Estimated by a model fitted to DFT

{"compound": "cubic ScPt₃(111) with a hexagonal La₁₀Si₈O₃(101̄0) overlayer", "method": "ML-predicted r2SCAN+rVV10", "ideal work of separation [J/m²]": 3.07}
{"compound": "rhombohedral aluminum carbide (0001) with a hexagonal LaGa₂(101̄1) overlayer", "method": "ML-predicted r2SCAN+rVV10", "remark": "this method failed a lab check: work of separation", "ideal work of separation [J/m²]": 1.17}